Estimated by a model fitted to DFT

Formula  Space group  System  Theory  Remark  Result
hexagonal La2O3  -  first-neighbour pair formed by one C atom in place of a host O atom and Si substituting for O  ML-predicted HSE06  shallow levels aren't counted  energy of the +8/+6 transition above the valence band top 1.5 eV
beta-Ga2O3  C2/m  nearest-neighbour configuration of Zn at a site normally held by Ga and interstitial O  surrogate HSE06  shallow levels aren't counted  ε(+2/+1) above the valence band maximum 0.46 eV
orthorhombic Si2N2O  -  complex of substitutional Mn on the Si sublattice and S at an O site  ML-predicted HSE06  -  binding energy with pair and constituents neutral 0.85 eV
hafnon (HfSiO4)  -  B on Si's site next to interstitial Co  ML-estimated HSE06  -  binding energy (positive if they attract) (B_Si(-1) + Co_i(-1) → B_Si–Co_i(-2)) -0.08 eV
HfZrO4  Pc  first-neighbour pair formed by the V_Zr defect and substitutional Ca on the Hf site, an ordered alloy  ML-estimated HSE06  -  charge-neutral pair binding energy 1.41 eV
wurtzite GaN  P63mc  vacancy left by a missing Ga atom adjacent to N at an interstitial site  ML-estimated HSE06  shallow levels aren't counted  0/-1 charge-state transition energy above the VBM 2.23 eV
β-Si3N4  -  one Na atom in place of a host Si atom with Sn on the Si sublattice as its nearest neighbour  ML-predicted HSE06  -  Fermi-level-dependent binding energy at the conduction band's bottom -2.98 eV
monoclinic ZrO2  -  single W atom replacing Zr and the La-on-Zr substitution side by side  ML-predicted HSE06  shallow levels aren't counted  transition level above valence band (+2/+1) 0.44 eV
α-quartz SiO2  -  Cd_Si-K_i complex  surrogate HSE06  shallow levels aren't counted  location of ε(-1/-3) above the valence band edge 7.78 eV
α-Al2O3  -  complex of sodium on the aluminum site and an iron atom at an interstitial site  surrogate HSE06  -  binding energy (positive if they attract) (Na_Al(-2) + Fe_i(+1) → Na_Al–Fe_i(-1)) 1.28 eV
zinc-blende InP  -  La on In's site next to interstitial Fe  estimated HSE06  shallow levels aren't counted  location of ε(+2/+1) above the valence band edge 0.25 eV
wurtzite AlN  P63mc  single Li atom replacing Al as a nearest neighbour of In substituting for Al  ML-HSE06  -  pair binding energy (In_Al(0) + Li_Al(-2) → In_Al–Li_Al(-2)) 0.02 eV
MgO  Fm-3m  Fe on Mg's site next to P on Mg's site  ML-estimated HSE06  -  binding energy of the -1 complex 1.16 eV
4H-SiC  P63mc  V_Si-Fe_i complex  estimated HSE06  shallow levels aren't counted  +1/0 charge-state transition energy above the VBM 0.88 eV
cubic Y2O3  -  first-neighbour pair formed by a single K interstitial and Mo on the Y sublattice  surrogate HSE06  -  binding energy at E_F = mid-gap 0.03 eV
germanium  -  C_i interstitial paired with a Mn interstitial  estimated HSE06  shallow levels aren't counted  charge transition level (0/-1) below the conduction band minimum 0.07 eV